{"compound": "Li2Fe2Ni4Sb2P3", "space_group": "P1", "method": "ML-r²SCAN", "atomization energy per atom [eV atom⁻¹]": 4.0}
{"compound": "Pt8Ru2Au", "space_group": "C2/m, monoclinic", "method": "ML-r²SCAN", "atomization energy per atom [eV atom⁻¹]": 5.6}
{"compound": "La2VCo2Sn14", "space_group": "R-3m, rhombohedral", "method": "ML-r²SCAN", "atomization energy per atom [eV atom⁻¹]": 3.7}
{"compound": "HfNi8InAg6", "space_group": "Immm", "method": "ML-r2SCAN+rVV10", "atomization energy per atom [eV atom⁻¹]": 4.1}
{"compound": "Sr9Mn3V2H19", "space_group": "Immm, orthorhombic", "method": "ML-r²SCAN", "atomization energy per atom [eV atom⁻¹]": 2.9}
{"compound": "In2MgSe4", "space_group": "R-3m", "method": "ML-r2SCAN+rVV10", "atomization energy per atom [eV atom⁻¹]": 3.4}
{"compound": "Ni6Al2C", "space_group": "Fm-3m, cubic", "method": "ML-r²SCAN", "atomization energy per atom [eV atom⁻¹]": 5.0}
{"compound": "Pb3WSe4S2O8", "space_group": "P-1, triclinic", "method": "ML-r2SCAN+rVV10", "atomization energy per atom [eV atom⁻¹]": 4.4}
{"compound": "CaOs2O6", "space_group": "P-31m, trigonal", "method": "ML-r²SCAN", "atomization energy per atom [eV atom⁻¹]": 5.6}
{"compound": "Na5Y15Zn12", "space_group": "P2/m, monoclinic", "method": "ML-r2SCAN+rVV10", "atomization energy per atom [eV atom⁻¹]": 3.0}
{"compound": "Y2Ti6In2Mo2O9", "space_group": "I4/mmm, tetragonal", "method": "ML-r²SCAN", "atomization energy per atom [eV atom⁻¹]": 6.2}
{"compound": "Y16Zn4Ga2AgSn2", "space_group": "P31m, trigonal", "method": "ML-r²SCAN", "atomization energy per atom [eV atom⁻¹]": 3.9}
{"compound": "BaSrCa4Ru2O12", "space_group": "P21/c, monoclinic", "method": "ML-r²SCAN", "atomization energy per atom [eV atom⁻¹]": 5.3}
{"compound": "ScAgSn", "space_group": "F-43m", "method": "ML-r²SCAN", "atomization energy per atom [eV atom⁻¹]": 3.8}
{"compound": "ZrSiAs", "space_group": "P-3m1", "method": "ML-r²SCAN", "atomization energy per atom [eV atom⁻¹]": 5.1}
{"compound": "ordered AlTe0.75Se0.25", "space_group": "P63mc, hexagonal", "method": "ML-r2SCAN+rVV10", "atomization energy per atom [eV atom⁻¹]": 3.7}
{"compound": "Te2H10S3O20", "space_group": "P21/m, monoclinic", "method": "ML-r2SCAN+rVV10", "atomization energy per atom [eV atom⁻¹]": 3.9}
{"compound": "Gd2DyNp3Se4O8", "space_group": "P-3m1, trigonal", "method": "ML-r2SCAN+rVV10", "atomization energy per atom [eV atom⁻¹]": 6.4}
{"compound": "K2NaGaH2F4", "space_group": "I4/mmm, tetragonal", "method": "ML-r2SCAN+rVV10", "atomization energy per atom [eV atom⁻¹]": 3.6}
{"compound": "ScIn8Si10Pd7", "space_group": "P2/m, monoclinic", "method": "ML-r²SCAN", "atomization energy per atom [eV atom⁻¹]": 4.1}
{"compound": "Ga3ReRh6W2", "space_group": "P4mm, tetragonal", "method": "ML-r²SCAN", "atomization energy per atom [eV atom⁻¹]": 5.8}
{"compound": "Tb2CBr2", "space_group": "Cm, monoclinic", "method": "ML-r²SCAN", "atomization energy per atom [eV atom⁻¹]": 5.3}
{"compound": "Mg3HgTe4", "space_group": "R3m", "method": "ML-r2SCAN+rVV10", "atomization energy per atom [eV atom⁻¹]": 2.8}
{"compound": "Ta4GeH", "space_group": "P4/mcc, tetragonal", "method": "ML-r²SCAN", "atomization energy per atom [eV atom⁻¹]": 6.7}